Estimates, from a fitted model

# ML-estimated dielectric constant; ML-estimated isotropic shear modulus [GPa]; ML-estimated bandgap [electronvolts]; ML-estimated fusion temperature [K]
Ge(MnI3)2 = 10 9.3 3.05 770
Tl0.94Cs0.06I = 20 8.0 2.73 689
Ga3S2 = 19 29.2 1.60 974
Sr(AsO3)2 = 9 61 5.09 1532
H5PbC3SO6 = 12 13.5 3.90 589
Bi2Al4S9 = 18 22.1 1.94 1190
Sr2YbSbO6 = 18 68 3.53 2378
Mg0.8Be0.2O = 10 126 7.81 2480
Ca3Ti2O7 = 120 84 3.44 2086
K2Ti2Si4O13 = 10 56 3.99 1573
LiBr0.01Cl0.99 = 12 21.0 9.07 869
Cu6CoO8 = 11 35.8 1.38 1288
Ca2AsBr = 11 24.7 2.43 1745
Mg0.9Zn0.1V2O6 = 11 37.3 2.38 1170
Mg2AlPO6 = 7.7 78 7.85 1767
Sr3ZnNb2O9 = 46 62 3.83 1968
NdLuO3 = 24 78 5.43 2515
Tl2Ge4S9 = 15 14.5 2.47 857
CoSbS4 = 23 29.7 1.26 951
Sr4NdBi3O10 (space group Cm) = 23 31.9 3.10 1523
GdGaS3 = 16 29.8 2.63 1451
Ba0.8Sr1.2ZnWO6 (space group I4/m) = 24 56 3.60 1882
NiHgF4 = 7.6 26.8 4.00 951
GeTe0.7Se0.3 = 100 19.5 0.63 881
Sr2Mn7GePbO16 = 16 53 1.77 1626
Ca2MgGe2O7 = 13 24.2 5.49 1631
Ho6Sc3Al3P2O21 = 14 74 5.47 2055
Ca2Dy6Mo2O17 = 20 65 3.03 2005
Rb10Ag3ClO9 = 7.6 10.1 2.36 858
MgEr2O4 = 14 71 5.83 2379
Ba2ZnSn2O7 = 14 53 3.66 1798
Ce4N2O3 = 27 57 1.31 2210